These calculated values have been blurred a little, so none is exact.

Evaluating the transition level above valence band (+1/0) for magnesium incorporated on the silicon sublattice next to germanium incorporated on the silicon sublattice (Mg$_{\mathrm{Si}}$–Ge$_{\mathrm{Si}}$) in alpha-quartz SiO$_2$ (P3$_2$21, No. 154) (remark: the host may rearrange around Ge_Si–Mg_Si(+1)) with approximate DFT-r2SCAN gives about 0.6 eV.
With exchange and correlation described by approximate DFT-HSE06, the binding energy (positive if they attract) (between neutral defects) for Pt on Si's site next to Zn on Si's site in diamond cubic Si (Fd-3m) is 2.05 eV.
For nitrogen incorporated on the oxygen sublattice next to aluminum incorporated on the tin sublattice (N$_{\mathrm{O}}$–Al$_{\mathrm{Sn}}$) in rutile SnO$_2$ (P4$_2$/mnm, No. 136) (remark: the host may rearrange around Al_Sn–N_O(0)), the binding energy (positive if they attract) (between neutral defects) at the approximate DFT-HSE06 level of theory is about 0.5 eV.
With approximate r2SCAN (VASP, relaxed, spin orbit: False), the segregation energy from the bulk for In_Si at the a-Mo$_{0.33}$Si$_{0.67}$/Si contact (plane 4, site 1, 4 Si neighbours, sample 4) is -0.34 eV.
With the approximate DFT-r2SCAN functional, the segregation energy (from the interior of GaN) for S in place of N at the interface of In0.25Ga0.75N on GaN(0001) (0.95×10¹⁴ per cm²) works out to about -0.63 eV.
